Predictions of a model fitted to DFT for possibly hypothetical materials:

We ran ML-r2SCAN with HSE06 band edges on Bi on Ge's site in Ge3Si13 (P1) (in the growth that favours it most) (remark: further charges may be stable) and found that its formation energy for EF in the middle of the band gap is 1.42 eV.

When Al_{Pb} in TiZr4Pb5O15 (Cm, no. 8) (in the growth that favours it most) is calculated with ML-r2SCAN with HSE06 band edges (remark: further charges may be stable), the formation energy for EF in the middle of the band gap is 1.20 eV.

When Cl_{O} in WBiBaKO6 (P2_1/m, no. 11) is calculated with an ML model of the study of a defect (r2SCAN, against HSE06's band edges) (remark: further charges may be stable), the defect formation energy at mid-gap under the most favorable growth conditions is 1.50 eV.

When Pd_{i} in Bi3TbSe6 (P2_1/m, no. 11) is calculated with an ML model of the study of a defect (r2SCAN+rVV10, against HSE06's band edges) (remark: further charges may be stable), the defect formation energy at mid-gap under the most favorable growth conditions is 0.88 eV.

We ran ML-r2SCAN with HSE06 band edges on Al_{Si} in BeSiAsP (I2_12_12_1, no. 24) (in the growth that favours it most) (remark: further charges may be stable) and found that its formation energy for EF in the middle of the band gap is 0.26 eV.

We ran ML-r2SCAN with HSE06 band edges on H_{i} in BiAgCa2S4 (Fmm2, no. 42) (in the growth that favours it most) (remark: further charges may be stable) and found that its formation energy for EF in the middle of the band gap is 1.17 eV.

We ran ML-r2SCAN with HSE06 band edges on V_{Zn} in Pt2Pd6Cd15Zn5O36 (P4mm, no. 99) (in the growth that favours it most) (remark: further charges may be stable) and found that its formation energy for EF in the middle of the band gap is 2.95 eV.

When S_{i} in Zn2SiS2 (R3m, no. 160) (in the growth that favours it most) is calculated with ML-r2SCAN with HSE06 band edges (remark: further charges may be stable), the formation energy for EF in the middle of the band gap is 2.70 eV.

When Ag vacancy in K2Ag2HfTe4 (C222) (in the growth that favours it most) is calculated with ML-r2SCAN with HSE06 band edges (remark: further charges may be stable), the formation energy for EF in the middle of the band gap is -0.04 eV.

When Se_{Te} in Fe2Ag2Te3Se (C2, no. 5) (in the growth that favours it most) is calculated with ML-r2SCAN+rVV10 with HSE06 band edges (remark: further charges may be stable), the formation energy for EF in the middle of the band gap is 0.08 eV.

When Lu_{i} in TaLuO4 (I4_1/a, no. 88) (in the growth that favours it most) is calculated with ML-r2SCAN with HSE06 band edges (remark: further charges may be stable), the formation energy for EF in the middle of the band gap is 2.98 eV.

When interstitial Nb in Ba2SmNbO6 (Fm-3m) (in the growth that favours it most) is calculated with ML-r2SCAN with HSE06 band edges (remark: further charges may be stable), the formation energy for EF in the middle of the band gap is -1.07 eV.

When interstitial Na in SiO2 (Ia-3) is calculated with an ML model of the study of a defect (r2SCAN, against HSE06's band edges, with one trapped carrier's self-interaction removed) (remark: further charges may be stable), the defect formation energy at mid-gap under the most favorable growth conditions is -0.44 eV.

When Mg on La's site in Ga3LaN4 (P-43m) (in the growth that favours it most) is calculated with ML-r2SCAN with HSE06 band edges (remark: further charges may be stable), the formation energy for EF in the middle of the band gap is 0.84 eV.

When Sb_{Te} in AlTe (C2/m, no. 12) is calculated with an ML model of the study of a defect (r2SCAN+rVV10, against HSE06's band edges) (remark: further charges may be stable), the defect formation energy at mid-gap under the most favorable growth conditions is 0.52 eV.

When V_{Sr} in Sr2P2S6 (P2_1/c, no. 14) (in the growth that favours it most) is calculated with ML-r2SCAN with HSE06 band edges (remark: further charges may be stable), the formation energy for EF in the middle of the band gap is 0.11 eV.